Source of all values: a machine-learned model estimating the named method's output, not calculations or measurements. Some random noise has been added.

The ML-predicted HSE06 capture energy (drop in energy on adding one neutral interstitial to the neutral cluster) for the defect in diamond-cubic germanium made by adding one N atom in an interstitial position to the dopant-decorated vacancy P2V is 2.7 eV.
In this work, the binding energy E_b for neutral pair from neutral constituents (energy cost of separating the pair) for Bi on Si's site next to Fe on Ge's site in zinc-blende SiGe (F-43m, an ordered alloy) at the ML-predicted HSE06 level is 1.7 eV.
For reference, the ML-predicted HSE06 association energy (> 0 is attractive) for neutral pair from neutral constituents for the W_Si-Ge_Si associate in Si is 0.1 eV.
The ML-predicted HSE06 trap binding energy (last interstitial only, all species neutral, positive if trapped) for diamond cubic Si (Fd-3m) containing one Ni atom in an interstitial position attached to the Ga4V complex is 1.8 eV.
What does ML-predicted HSE06 give for the binding energy (positive if they attract) (between neutral defects) of an Y atom occupying a Si lattice site complexed with Ta in an interstitial position (Y_Si–Ta_i) in zinc-blende SiGe (chemically ordered alloy)? 1.96 eV.
The short answer is that the ML-predicted HSE06 binding energy (positive if they attract) (between neutral defects) for the Ba-Zr pair (Ba_Ge–Zr_Si) in zinc-blende Si0.5Ge0.5 (F-43m, no. 216, alloy in an ordered configuration) is about 3.0 eV.
In ML-predicted HSE06, the pairing energy (isolated defects minus complex) for neutral defects associated with a pair made of a substitutional Hf atom and the W interstitial in diamond-cubic Ge is 1.73 eV.
With the ML-predicted HSE06 functional, the incremental interstitial binding energy for the C4V complex in Si-I after capturing Pd at an interstitial site (remark: all defects neutral) works out to 1.9 eV.
With ML-predicted HSE06, the binding energy (positive if they attract) (between neutral defects) for Fe on Ge's site next to interstitial C in diamond-cubic Ge (Fd-3m) is 2.6 eV.
For As on Si's site next to Br on Ge's site in zinc-blende SiGe (F-43m, an ordered alloy), the ML-predicted HSE06 binding energy (positive if they attract) (between neutral defects) is about 1.8 eV.
